README: all listed values are machine-learned estimates of what the stated method would give and should not be cited as calculations or measurements. Some random noise has been added.

The table lists the ML-r2SCAN interfacial dopant segregation energy for the fluorine interstitial located at the Si(001)/Ti₃Sb boundary (remark: an idealized interface) as -2.17 eV.
Density functional theory with ML-r2SCAN puts the segregation energy (negative when the best interface site is more stable than a site inside the semiconductor) for carbon at a site normally held by Si at the boundary between Si(001) and a film of amorphous SnO₂ (remark: an idealized interface; a learned potential made the glass) at -2.0 eV.
Within the ML-r2SCAN approximation, the segregation energy (best interface site versus semiconductor bulk, negative values favour pile-up) for Au₂Ga on Si(001) with an extra nickel atom between lattice sites at the interface (remark: an idealized interface) takes the value -0.94 eV.
Applied to the zirconium interstitial located at the Si(001)/amorphous ScTaO₄ boundary (remark: an idealized interface; a learned potential made the glass), ML-r2SCAN gives the interfacial dopant segregation energy as -0.87 eV.
When a single hafnium interstitial located at the Si(110)/ZrSi boundary (remark: an idealized interface) is treated with ML-r2SCAN, the solute segregation energy (energy with the dopant at its preferred interface site less that with it in the semiconductor) is about -1.8 eV.
The ML-r2SCAN interface segregation energy (lowest-energy interface site minus semiconductor bulk site) for substitutional tin on the Si site at the buried interface of Cd-covered Si(111) (remark: an idealized interface) is -1.0 eV.
This section concerns the lithium interstitial at the ErAu/Si(111) interface (remark: an idealized interface), whose segregation energy per atom (most stable interface position minus a position inside the semiconductor) in ML-r2SCAN is -0.2 eV.
Evaluating the solute segregation energy (energy with the dopant at its preferred interface site less that with it in the semiconductor) for aluminum at a site normally held by Si placed at the amorphous Al₀.₆Si₀.₄O₁.₇-on-Si(001) interface (remark: an idealized interface; a learned potential made the glass) with ML-r2SCAN gives -0.92 eV.
We consider chromium at an interstitial site at the junction of Ti₅Ge₃ and Ge(001) (remark: an idealized interface), for which the ML-r2SCAN interfacial dopant segregation energy is about -2.7 eV.
The ML-r2SCAN number for the interface segregation energy (referenced to the dopant inside the semiconductor, negative if the best interface site attracts it) of interstitial vanadium at the boundary between Ge(001) and a film of Pd (remark: an idealized interface) is -2.1 eV.
The table lists the ML-r2SCAN dopant segregation energy (positive if the dopant prefers the semiconductor interior to every interface site) for the Pd_i defect at the interface that Si(110) forms with Zr₃Au (relaxed from COD 1510331) (remark: an idealized interface) as about -1.6 eV.
System: substitutional arsenic on the Ge site at the interface of Ge(110) with an overlayer of Sb (remark: an idealized interface); functional: ML-r2SCAN; segregation energy (final minus initial energy as the dopant leaves the semiconductor interior for the best interface site): -0.5 eV.
